Predictions of a model fitted to DFT for real and hypothetical materials (not first-principles results).

ML-r2SCAN with HSE06's shift run on a-P-O-N (N/(N+O) = 0.53) (remark: a learned potential made the glass; this method failed a lab check) finished: estimated band gap energy by the Tauc method = 5.3 eV
ML-r2SCAN+rVV10 run on K8Zn4I9Br4F3 [Pc] finished: estimated VBM–CBM gap = 3.8 eV
an ML model of the study of adsorption in HSE06 (starting from r2SCAN's structures) run on (11-20) NaLi2YAs2 surface [P-3m1] finished: adsorption energy E_ads of OH calculated with the HSE06 hybrid functional = -0.9 eV
ML-hybrid DFT (HSE06) run on (11-23) Sr3(NbO4)2 surface [R-3m], from the bulk band edges finished: ionisation energy = 7.2 eV
ML-r2SCAN with HSE06 band edges run on LuBiO3 [Pnma], native O interstitial (O_i), at the allowed chemical potentials that minimize its formation energy (remark: further charges may be stable) finished: defect formation energy with EF halfway between the VBM and CBM = 0.1 eV
ML-DFT (LDA) run on (0 1 3) SeB4 surface [Pnma] finished: ionisation energy = 5.4 eV
ML-r2SCAN+rVV10 with HSE06 band edges run on Bi2Te2S(0001) contacted by TaSb2(20-1) (remark: this method failed a lab check) finished: n-type Schottky barrier = -0.4 eV
ML-DFT (r2SCAN) run on Cs2Ta2V9Re2Te6Pt [P-1] finished: intrinsic resistivity at 300 K = 160 μΩ cm
ML-r2SCAN on a learned potential's paths run on LiSiSe2 [P2/m], Li_i diffusion, ion charge: 1, path: the easiest finished: migration barrier = 0.2 eV
ML-r2SCAN+rVV10 run on C10H6Cl2N2O2 [P21/c] finished: electron effective mass = 5 m_0
ML-DFT (r2SCAN) run on Ti impurity in HCP Co at T = 650 K finished: ΔG_seg (bulk → GB) = -0.3 eV
ML-r2SCAN+rVV10 with HSE06 band edges run on 1L PdS2/RhTe2 interface (remark: this method failed a lab check) finished: n-type Schottky barrier = 1.0 eV
ML-DFT (r2SCAN) run on CaHf2 [P63/mmc] finished: intraband plasma frequency = 2.7 eV
ML-r2SCAN, quasi-harmonic to first order run on Zn16Si7CO32 [Cm] finished: r2SCAN-calculated average linear thermal expansivity at T = 300 K = 1 ×10⁻⁶ K⁻¹
an ML model of the study of adsorption in HSE06+D4 (starting from r2SCAN's structures) run on (1 1 2) BaSr9Ca2 surface [P4/mmm] finished: HSE06-D4 adsorption energy of CO = -1.6 eV
ML-r2SCAN+rVV10 with HSE06 band edges run on monolayer ZrSe2 on Zr(0001) (remark: this method failed a lab check) finished: n-type Schottky barrier = 0.3 eV